formula	space group	theory	ε2^inter(2 eV)
Ir2NiSi	Cmcm	ML-r2SCAN	23.2
AsTe2	Cmcm, No. 63	ML-r²SCAN+rVV10	18.9
Ni3Mo5N8	P63/mmc, No. 194	ML-r2SCAN	15.1
In4Co3RhAu12	R3m, No. 160	ML-r2SCAN	18.5
Mg2ZrNi	P4mm, No. 99	ML-r2SCAN	16.1
La5MgCrTe9	R3m, No. 160	ML-r2SCAN	2.99
V3Sc2N	P4132, No. 213	ML-r2SCAN	22.0
LaAg2In5	Immm, No. 71	ML-r2SCAN	26.6
Ni3B2Se2	R-3m	ML-r2SCAN	15.3
Zr3Ag2As4	C2/m, No. 12	ML-r²SCAN+rVV10	16.4
LaTiSi12Mo4	P21/c, No. 14	ML-r2SCAN	19.4
Ti9C2N4	P-3c1, No. 165	ML-r2SCAN	17.4
Li2CuIn2	R-3m, No. 166	ML-r2SCAN	18.9
LaYMgGa	F-43m, No. 216	ML-r2SCAN	25.4
ZrCo2In	P4/mmm, No. 123	ML-r2SCAN	20.7
Ca2MgSb	P21/m, No. 11	ML-r2SCAN	11.3
La2F3Al	Cm	ML-r2SCAN	10.2
HfCr3Ge2C2	P-4	ML-r2SCAN	21.7
CaGaLa	P-1, No. 2	ML-r2SCAN	20.8
La2Ga5Cu4Ag10Pt7	Cmce, No. 64	ML-r2SCAN	14.8
Zn2Co9NiGe12	P4/mmm, No. 123	ML-r2SCAN	16.9
Ag6TeSe2	C2/c, No. 15	ML-r2SCAN	9.6
Sr2PdPt3In4	P-4m2, No. 115	ML-r2SCAN	11.8
Sc4Al2Ni2CN	P4/mmm, No. 123	ML-r2SCAN	16.1
Ca2AlGa2	C2/m	ML-r2SCAN	21.6
Al2Ge	P-3m1, No. 164	ML-r2SCAN	37.2
Zr6MgGa	Pm-3, No. 200	ML-r2SCAN	22.4
Ti3Re2Ga	P4/mmm, No. 123	ML-r2SCAN	30.5
Y3Ru2Zn3	Immm	ML-r2SCAN	20.5
Ca4Pd15Sn	P4/mmm, No. 123	ML-r2SCAN	17.5
Pt5BAs	P4/mmm, No. 123	ML-r2SCAN	34.7
Sr2Pd3AgSi4	P-4m2, No. 115	ML-r2SCAN	9.4